A fitted model's guesses for possibly hypothetical materials:

[ML-r²SCAN] TiY5N6 (space group C2/m): reflectance (λ = 550 nm) = 26.2 %
[ML-r²SCAN] Ga10BeLa3 (space group Pmmm): reflectance (λ = 550 nm) = 57.6 %
[ML-r²SCAN] AuIrHg4Ni3Y4 (space group I4/m): reflectance (λ = 550 nm) = 55.9 %
[ML-r²SCAN] Al7In (space group Fm-3m): reflectance (λ = 550 nm) = 90.6 %
[ML-r²SCAN] GaPtGe (space group F-43m): reflectance (λ = 550 nm) = 49.9 %
[ML-r²SCAN] Er2Au2Al (space group C2/m): reflectance (λ = 550 nm) = 56.0 %
[ML-r²SCAN] Ag3MgCa (space group P2/c): reflectance (λ = 550 nm) = 79.9 %
[ML-r²SCAN] Sb3O7 (space group Imma): reflectance (λ = 550 nm) = 9.3 %
[ML-r²SCAN] Ir4BaAs2 (space group P4_2/mnm): reflectance (λ = 550 nm) = 55.8 %
[ML-r²SCAN] ZnPt3LaB (space group P6/mmm): reflectance (λ = 550 nm) = 51.1 %
[ML-r²SCAN] TiAl4Pd3Pt (space group P4/mmm): reflectance (λ = 550 nm) = 52.2 %
[ML-r²SCAN] TaTiB2 (space group Cmcm): reflectance (λ = 550 nm) = 48.1 %
[ML-r²SCAN] CoLa4Sb (space group Pmmm): reflectance (λ = 550 nm) = 49.7 %
[ML-r²SCAN] Pd5Hf2As (space group Pbam): reflectance (λ = 550 nm) = 52.0 %
[ML-r²SCAN] NdU3Ni6As8Rh2 (space group P4/mmm): reflectance (λ = 550 nm) = 49.7 %
[ML-r²SCAN] Ca2ScSrPt2Sn3 (space group Pm): reflectance (λ = 550 nm) = 48.5 %
[ML-r²SCAN] MgIn3CuPd13 (space group I4mm): reflectance (λ = 550 nm) = 61.3 %
[ML-r²SCAN] IrNi8Ga6Sc3 (space group Cmmm): reflectance (λ = 550 nm) = 51.1 %
[ML-r²SCAN] Y12In4GaAg (space group Pmmn): reflectance (λ = 550 nm) = 50.9 %
[ML-r²SCAN] Au3Pd20Ag2Ga5 (space group P6/mmm): reflectance (λ = 550 nm) = 59.3 %
[ML-r²SCAN] Rh2Ag6NiZn15 (space group P1): reflectance (λ = 550 nm) = 61.9 %
[ML-r²SCAN] Pt2PbO4 (space group Pnma): reflectance (λ = 550 nm) = 29.6 %
[ML-r²SCAN] Ag2Sc2Y (space group P4/mbm): reflectance (λ = 550 nm) = 51.2 %
[ML-r²SCAN] Ga5Pd6Sr2 (space group I4/mmm): reflectance (λ = 550 nm) = 60.2 %